Surrogate-model predictions

Ti(0001) [P6_3/mmc]/ZnGeP2(100) [I-42d] interface by ML-estimated r2SCAN+rVV10 (remark: this method failed a lab check: work of separation) => W_sep 3.6 J m⁻²
TaNi3(010) [Pmmn]/InAs(100) [F-43m] interface by ML-estimated r2SCAN+rVV10 (remark: this method failed a lab check: work of separation) => W_sep 3.5 J m⁻²
Ir2Si(001) [Pnma]/YB2(10-11) [P6/mmm] interface by ML-estimated r2SCAN+rVV10 => W_sep 3.9 J m⁻²
SiSe2(010) [Ibam]/LiH(100) [Fm-3m] interface by ML-estimated r2SCAN+rVV10 => W_sep 0.2 J m⁻²
P63/mmc Os(0001) on P-31m SrSb2O6(10-11) by ML-estimated r2SCAN+rVV10 (remark: this method failed a lab check: work of separation) => W_sep 1.7 J m⁻²
PdS(001) [P4_2/m]/PbSe(100) [Fm-3m] interface by ML-estimated r2SCAN+rVV10 => W_sep 0.9 J m⁻²
NbAs(001) [I4_1md]/CdS(10-10) [P6_3mc] interface by ML-estimated r2SCAN+rVV10 (remark: this method failed a lab check: work of separation) => W_sep 2.2 J m⁻²
CoAl(110) [Pm-3m]/Zn3Mo2O9(001) [P2_1/m] interface by ML-estimated r2SCAN+rVV10 (remark: this method failed a lab check: work of separation) => W_sep 1.3 J m⁻²
Cmcm TiSi2(010) on P-6m2 TaN(11-20) by ML-estimated r2SCAN+rVV10 => W_sep 3.6 J m⁻²
P6/mmm HfB2(11-20) on I4/mmm KAgO(110) by ML-estimated r2SCAN+rVV10 (remark: this method failed a lab check: work of separation) => W_sep 1.8 J m⁻²
Cu(111) [Fm-3m]/ThTe(111) [Pm-3m] interface by ML-estimated r2SCAN+rVV10 => W_sep 2.4 J m⁻²
Pm-3m TiRe(100) on C2/m Nb2Se(001) by ML-estimated r2SCAN+rVV10 => W_sep 2.7 J m⁻²
NiSi(001) [Pnma]/BeS(110) [F-43m] interface by ML-estimated r2SCAN+rVV10 (remark: this method failed a lab check: work of separation) => W_sep 1.3 J m⁻²
Zr3AlN(001) [Cmcm]/GaN(11-20) [P6_3mc] interface by ML-estimated r2SCAN+rVV10 (remark: this method failed a lab check: work of separation) => W_sep 2.6 J m⁻²
V(110) [Im-3m]/Co2MnSi(110) [Fm-3m] interface by ML-estimated r2SCAN+rVV10 => W_sep 5.3 J m⁻²
BaBr2(001) [Pnma]/Rb2Se(111) [Fm-3m] interface by ML-estimated r2SCAN+rVV10 => W_sep 0.3 J m⁻²
MgPd(110) [Pm-3m]/InGaP2(112) [P-4m2] [zincblende (110)] interface by ML-estimated r2SCAN+rVV10 (remark: this method failed a lab check: work of separation) => W_sep 1.7 J m⁻²
Cu(100) [Fm-3m]/Lu2WO6(001) [P2/c] interface by ML-estimated r2SCAN+rVV10 (remark: this method failed a lab check: work of separation) => W_sep 1.3 J m⁻²
Co3O4(100) [Fd-3m]/Ca3WO6(001) [P2_1/c] interface by ML-estimated r2SCAN+rVV10 => W_sep 2.8 J m⁻²
Mo3Al2C(100) [P4_132]/ZrC(100) [Fm-3m] interface by ML-estimated r2SCAN+rVV10 => W_sep 3.2 J m⁻²
Cu3Au(110) [Pm-3m]/LuNiSb(110) [F-43m] interface by ML-estimated r2SCAN+rVV10 (remark: this method failed a lab check: work of separation) => W_sep 2.4 J m⁻²
Pm-3m TaIr3(100) on F-43m GaAs(100) by ML-estimated r2SCAN+rVV10 (remark: this method failed a lab check: work of separation) => W_sep 3.9 J m⁻²
NiSi2(110) [Fm-3m]/SrRuO3(010) [Pnma] interface by ML-estimated r2SCAN+rVV10 => W_sep 2.5 J m⁻²
Mg(0001) in contact with Ta2O5(111) by ML-estimated r2SCAN+rVV10 (remark: this method failed a lab check: a work of adhesion's change between two substrates) => W_sep 1.1 J m⁻²
YPt2(111) [Fd-3m]/SrMg2Bi2(0001) [P-3m1] interface by ML-estimated r2SCAN+rVV10 (remark: this method failed a lab check: work of separation) => W_sep 1.8 J m⁻²
AlSb(110) [F-43m]/KNO3(11-20) [R3m] interface by ML-estimated r2SCAN+rVV10 => W_sep 0.9 J m⁻²
Ti(0001) [P6_3/mmc]/AlF3(01-12) [R-3c] interface by ML-estimated r2SCAN+rVV10 (remark: this method failed a lab check: work of separation) => W_sep 1.3 J m⁻²
Sr(111) in contact with La-terminated La2SiO5(010) by ML-estimated r2SCAN+rVV10 (remark: this method failed a lab check: a work of adhesion's change between two substrates) => W_sep 0.8 J m⁻²
Ni(111) in contact with Si2N2O(010) by ML-estimated r2SCAN+rVV10 (remark: this method failed its lab check) => W_sep 2.5 J m⁻²
ZrGe(110) [Pnma]/AlP(110) [F-43m] interface by ML-estimated r2SCAN+rVV10 (remark: this method failed a lab check: work of separation) => W_sep 1.5 J m⁻²
Fm-3m PbSe(110) on F-43m HfPdSn(100) by ML-estimated r2SCAN+rVV10 => W_sep 1.4 J m⁻²
Ag(001) in contact with CoSi(001) by ML-estimated r2SCAN+rVV10 (remark: this method has passed no lab check, and failed one on pairs that react) => W_sep 2.2 J m⁻²